The following values are all machine-learning estimates of the named functional's results, rather than calculations or measurements. Some random noise has been added.

Evaluating the Eb (energy cost of separating the pair) for neutral defects for substitutional selenium on the silicon site next to interstitial chromium in zinc-blende Si0.5Ge0.5 (F-43m, ordered mixed crystal) with ML-estimated hybrid DFT (HSE06) gives 0.8 eV.
What does ML-estimated DFT (r2SCAN) give for the relaxed separation work (lower of the values for leaving the impurity on the film or on the substrate) of Cu(111) in contact with SrO-terminated SrTiO3(001) (cubic perovskite structure) across an interface containing fluorine at an areal density of 9.2 nm^-2 (remark: not checked against measurements)? 0.9 J/m^2.
Q: What is the ML-estimated hybrid DFT (HSE06) binding energy (positive if they attract) (between neutral defects) for the Nb_i-Cl_C complex in 4H-SiC? A: about 2.31 eV.
For the impurity-modified work of separation of the Ru(0001)/TaN(10-10) (tungsten carbide structure) stack with 0.40 ML of oxygen between the layers (remark: this method has passed no lab check, and failed one on pairs that react), ML-estimated r2SCAN+rVV10 yields 1.21 J/m^2.
The ML-estimated DFT (r2SCAN) data give the work of separation (relaxed, with the impurity staying on whichever surface gives the lower energy) for Pb(111) on Ti-terminated Ti5Si3(10-11) (Mn5Si3 structure) with sulfur at 0.92 monolayer coverage trapped beneath the film (remark: not checked against measurements) as 0.6 J/m^2.
Within the ML-estimated hybrid DFT (HSE06) approximation, the E$_{bind}$ for neutral defects (isolated defects minus complex) for the Br$_{O}$-Mg$_{Al}$ complex in rhombohedral lanthanum aluminum oxide takes the value 4.4 eV.
The ML-estimated hybrid DFT (HSE06) result for the sequential binding energy (energy with which the preformed neutral cluster holds one further neutral interstitial) of a vacant site bordered by one Ga in substitutional positions in Ge (germanium) with a single niobium interstitial attached is 2.67 eV.
The predicted binding energy of the complex (positive if bound) for neutral defects for interstitial Cl next to interstitial W in wurtzite BeO (P63mc), using ML-estimated hybrid DFT (HSE06), is 5.8 eV.
The entry for aluminum substituting for Si at the interface between TaNi3 (relaxed from COD 1522612) and Si(100) (remark: an idealized interface) records the ML-estimated DFT (r2SCAN) dopant segregation energy (best interface site relative to the semiconductor interior, negative if the interface is preferred) as -1.0 eV.
ML-estimated DFT (r2SCAN) predicts the dopant segregation energy for the TiGa3 (relaxed from COD 1533859)/Si(100) interface with an extra silver atom between lattice sites (remark: an idealized interface) to be about -2.1 eV.
As for CuAu(101) on YB6(111) (calcium hexaboride structure) with a sheet density of 1.2e15 chromium atoms per cm² between them (remark: this method has passed no lab check, and failed one on pairs that react), the work of separation (relaxed separated slabs minus the joined interface, per unit area, with the impurity on its preferred side) with ML-estimated r2SCAN+rVV10 comes out at 3.2 J/m^2.
With the ML-estimated DFT (r2SCAN) functional, the segregation energy for a single zinc atom replacing Ge at the interface between Ni3Ge and Ge(111) (remark: an idealized interface) works out to -0.6 eV.
The ML-estimated hybrid DFT (HSE06) value of the binding energy (neutral defects, > 0 is attractive) for a pair made of a Pd dopant on an Al site and a Sb dopant on an O site in theta-Al2O3 is 1.5 eV.
